These notes report only estimates from a machine-learned model of what the named methods would give, not calculations or measurements. Some random noise has been added.

For reference, the surrogate r2SCAN film-substrate work of separation (including relaxation, with the impurity remaining on the surface where it is more stable) for VC(110) (rock salt structure) coated with Cr(110), with an amount of N equivalent to 3/4 ML at the boundary (remark: not checked against measurements) is 2.8 J/m².
We report the surrogate HSE06 binding energy (separated minus paired, all defects neutral) for the Si-on-S substitution as a nearest neighbour of one Na atom in place of a host Mo atom in monolayer MoS2 as 1.39 eV.
Estimated relaxed separation energy per unit area for Pd(111) bonded to polar orthorhombic hafnia-type ZrO2(210) with 6.0 atoms/nm² of Cl in between (remark: not checked against measurements) (surrogate r2SCAN): about 0.3 J/m2.
The surrogate r2SCAN result for the interfacial segregation energy (energy at the preferred interface site, taking the semiconductor interior as zero) of Ga occupying one Si site where amorphous Lu0.8Ti0.2O1.6 meets Si(001) (remark: an idealized interface; a learned potential made the glass) is 0.0 eV.
Applied to an extra Na atom between lattice sites at the Lu5Si3/Si(001) interface (remark: an idealized interface), surrogate r2SCAN gives the bulk-to-interface transfer energy (dopant energy at the best interface site minus that in the semiconductor) as -2.07 eV.
For the first-neighbour pair formed by an interstitial S atom and one Cr atom in place of a host Si atom in silicon (remark: all defects neutral), the surrogate HSE06 pairwise binding energy is about 1.2 eV.
System: a defect pair in bulk 2H-MoS2 with Pt substituting for Mo next to Sb substituting for S; functional: surrogate HSE06; association energy (energy released on pairing, with all species neutral): 0.7 eV.
Our surrogate r2SCAN estimate of the interfacial segregation energy (energy at the preferred interface site, taking the semiconductor interior as zero) for one vanadium atom in an interstitial position at the interface that SiGe(110) forms with Sc3Si5 (remark: an idealized interface) is -2.32 eV.
Entry for S on the Si sublattice directly beside a substitutional Ni atom in Si: surrogate HSE06 binding energy (separated minus paired, all defects neutral) = 2.1 eV.
Entry for W(110) in contact with TiSi-ended Ti5Si3(10-11) (Mn5Si3 structure) across an interface containing Mg at a dose of 5.7e14 cm^-2 (remark: not checked against measurements): surrogate r2SCAN separation energy per unit area (after relaxation, impurity kept on the side that minimizes the energy) = about 2.55 J/m2.
For a system consisting of Rh(111) on lithium niobate-type LiNbO3(11-20) with O at 13.0 atoms per nm² trapped beneath the film (remark: this method failed a lab check: a work of adhesion's change between two substrates), the surrogate r2SCAN+rVV10 interfacial work of separation (both surfaces relaxed, impurity retained by the one that binds it more strongly) is about 0.34 J/m².
The value we adopt for the surrogate r2SCAN interface segregation energy of the N-on-Si substitution at the buried interface of Sn-covered Si(111) (remark: an idealized interface) is -1.6 eV.
With exchange and correlation described by surrogate r2SCAN+rVV10, the relaxed adhesion energy (work per area to split the interface, minimized over which surface keeps the impurity) for the Bi(0001)/zircon-type ZrSiO4(101) junction incorporating B impurities at 6.8e14 cm⁻² (remark: this method failed a lab check: a work of adhesion's change between two substrates) is about 1.0 J/m2.
We report the surrogate HSE06 neutral-pair binding energy for the 1NN complex of Cr at a site normally held by Ca with H at an interstitial site in fluorite CaF2 as about 1.30 eV.
Evaluating the impurity-modified work of separation for Cu(111) bonded to paratellurite-type TeO2(101) with 7.0 S atoms per square nanometre in between (remark: not checked against measurements) with surrogate r2SCAN gives about 0.2 J/m².
Density functional theory with surrogate r2SCAN puts the dopant segregation energy (positive if the dopant prefers the semiconductor interior to every interface site) for C occupying one Si site at an interface site in the RhSn2/Si(111) stack (remark: an idealized interface) at -0.1 eV.
